A fitted model's guesses for known or invented materials:

When the O_S defect in Be7Zn2WSeS9 (space group #115) (at the chemical potential limit most favorable to the defect) is calculated with ML-r²SCAN with HSE06 band edges (remark: further charges may be stable), the E_form (E_F at midgap) is 1.5 eV.
We ran an ML model of the study of a defect (r²SCAN, against HSE06's band edges) on the Ag_i defect in CuInSe2 (copper indium selenide) (space group #122) (remark: further charges may be stable) and found that its E_form (mid-gap Fermi level, growth conditions favoring the defect) is 1.1 eV.
When the Vac_Ba defect in Ba2TmVO6 (space group #225) (at the chemical potential limit most favorable to the defect) is calculated with ML-r²SCAN with HSE06 band edges (remark: further charges may be stable), the E_form (E_F at midgap) is 2.2 eV.
We ran ML-r²SCAN with HSE06 band edges on the Rh_Ru defect in Rh3RuO6 (space group #146) (at the chemical potential limit most favorable to the defect) (remark: further charges may be stable) and found that its E_form (E_F at midgap) is -0.2 eV.
When the B_i defect in HoSeBr (space group #59) is calculated with an ML model of the study of a defect (r²SCAN+rVV10, against HSE06's band edges) (remark: further charges may be stable), the E_form (mid-gap Fermi level, growth conditions favoring the defect) is 3.6 eV.
We ran ML-r²SCAN with HSE06 band edges on the Cr_Al defect in Al5As3S3 (space group #25) (at the chemical potential limit most favorable to the defect) (remark: further charges may be stable) and found that its E_form (E_F at midgap) is 1.5 eV.
We ran ML-r²SCAN with HSE06 band edges on the Li_Zn defect in BaLa2ZnS5 (space group #140) (at the chemical potential limit most favorable to the defect) (remark: further charges may be stable) and found that its E_form (E_F at midgap) is -0.1 eV.
We ran an ML model of the study of a defect (r²SCAN, against HSE06's band edges) on the N_i defect in La2W2O9 (space group #2) (remark: further charges may be stable) and found that its E_form (mid-gap Fermi level, growth conditions favoring the defect) is 3.9 eV.
We ran ML-r²SCAN+rVV10 with HSE06 band edges on interstitial H in GaSbSe3 (space group Pnma) (in the growth that favours it most) (remark: further charges may be stable) and found that its E_form (E_F at midgap) is 1.3 eV.
When the Sc_Mo defect in MoSe2 (molybdenum(IV) selenide) (space group #160) (at the chemical potential limit most favorable to the defect) is calculated with ML-r²SCAN+rVV10 with HSE06 band edges (remark: further charges may be stable), the E_form (E_F at midgap) is 1.6 eV.
When the C_O defect in ScTaO4 (scandium orthotantalate) (space group #65) is calculated with an ML model of the study of a defect (r²SCAN, against HSE06's band edges) (remark: further charges may be stable), the E_form (mid-gap Fermi level, growth conditions favoring the defect) is 2.9 eV.
When Ca vacancy in BaCa2Zr2O7 (space group P2/m) (in the growth that favours it most) is calculated with ML-r²SCAN with HSE06 band edges (remark: further charges may be stable), the E_form (E_F at midgap) is 0.5 eV.
When Te on S's site in Zn8Te7S (space group F-43m) (in the growth that favours it most) is calculated with ML-r²SCAN with HSE06 band edges (remark: further charges may be stable), the E_form (E_F at midgap) is -0.2 eV.
When F on O's site in SnGe3O8 (space group Immm) (in the growth that favours it most) is calculated with ML-r²SCAN with HSE06 band edges (remark: further charges may be stable), the E_form (E_F at midgap) is -0.7 eV.
We ran ML-r²SCAN with HSE06 band edges on Pb vacancy in PbMg(TeO3)2 (space group P212121) (in the growth that favours it most) (remark: further charges may be stable) and found that its E_form (E_F at midgap) is 1.1 eV.
When the Sn_In defect in InSb2S4Cl (space group #12) (at the chemical potential limit most favorable to the defect) is calculated with ML-r²SCAN+rVV10 with HSE06 band edges (remark: further charges may be stable), the E_form (E_F at midgap) is 0.0 eV.